These calculated values have been blurred a little, so none is exact

approximate HSE06 gives the nearest-neighbour configuration of the Ga_Al substitutional defect and interstitial O in alpha-Al2O3 (R-3c) a ε(+1/0) − E_V of 1.75 eV. approximate HSE06 gives B on Ge's site next to a vacancy of Ge in Ge-I a binding energy of the -3 complex of -0.51 eV. approximate HSE06 gives a K atom at an interstitial site beside Ga at a Si site in α-quartz SiO2 a E_B (neutral) of 7.67 eV. approximate HSE06 predicts that tin in place of one indium atom next to an extra, interstitial fluorine atom in crystalline InGaZnO4, with Ga and Zn ordered in rows (remark: Sn_In–F_i(0) is lower with its parts further apart; Sn_In–F_i can rearrange into a lower defect; F_i can rearrange into a lower defect) has a binding energy, neutral complex from neutral partners of 2.3 eV. approximate HSE06 gives Mg_Zr bound to a nearest-neighbour Zr vacancy in charge state -6 in ZrO2 (monoclinic) (remark: The guest and the vacancy have formal charges of one sign, so they may repel, and be kept together only by the definition) a migration barrier (along [0 0 1]) of 2.53 eV. approximate HSE06 predicts that the interstitial Sn atom in charge state 0 in orthorhombic Si2N2O has a migration energy (along [0 0 1]) of 1.28 eV. approximate HSE06 gives the 1NN complex of the Y-on-Hf substitution with a single F atom replacing O in monoclinic HfO2 (remark: at or just beyond a band edge in HSE06) a transition level below conduction band (-1/-2) of -0.33 eV. approximate HSE06 predicts that the nearest-neighbour pair of the B-on-C substitution and the C_i defect in 4H-SiC (remark: B_C–C_i(+2) has rearranged away from the named sites; B_C–C_i(+1) has rearranged away from the named sites) has a transition level above valence band (+2/+1) of 1.57 eV. approximate HSE06 predicts that the Ga vacancy immediately neighbouring N at a site normally held by O in β-Ga2O3 (remark: N_O–v_Ga(+1) can rearrange into a lower defect; N_O–v_Ga can rearrange into a lower defect; v_Ga(+1) can rearrange into a lower defect; the host may rearrange around v_Ga(+1); v_Ga can rearrange into a lower defect) has a binding energy (attraction positive) for N_O(0) + v_Ga(+1) → N_O–v_Ga(+1) of 4.65 eV. approximate HSE06 gives the Ta_Hf-O_i complex in Hf0.5Zr0.5O2 in hafnia's polar orthorhombic form, with Hf and Zr in alternate (001) planes a E(+1/-1) − E_VBM of 1.7 eV. approximate HSE06 predicts that a single N interstitial with Sc substituting for Ga as its nearest neighbour in wurtzite GaN (P63mc) has a binding energy (positive if they attract) (Sc_Ga(0) + N_i(+2) → Sc_Ga–N_i(+2)) of 0.2 eV. approximate HSE06 gives P on the Se sublattice with substitutional Nb on the W site as its nearest neighbour in 2H-WSe2 (P63/mmc) an equilibrium binding energy at mid-gap of -0.45 eV. approximate HSE06 predicts that one N atom in place of a host O atom next to Sr on the La sublattice in hexagonal La2O3 (P-3m1) has a complex binding energy for total charge -2 of -0.07 eV. approximate HSE06 predicts that a complex of Ga on the Si sublattice and one Cr atom in an interstitial position at nearest-neighbour separation in diamond cubic Si (Fd-3m) has a binding energy at E_F = the conduction band's bottom of 0.47 eV. approximate HSE06 predicts that the 1NN complex of a single N atom replacing O with a single O vacancy in hafnon, HfSiO4 has an energy of the +3/+2 transition above the valence band top of 1.18 eV. approximate HSE06 predicts that Ga at a site normally held by Zn adjacent to one Ag atom in place of a host Zn atom in wurtzite ZnO has a binding energy at E_F = the valence band's top of -0.39 eV. approximate HSE06 predicts that a complex of one Zr atom in place of a host Al atom and one Hf atom in place of a host Al atom at nearest-neighbour separation in wurtzite AlN (remark: at or just beyond a band edge in HSE06) has a location of ε(-1/-2) above the valence band edge of 5.74 eV.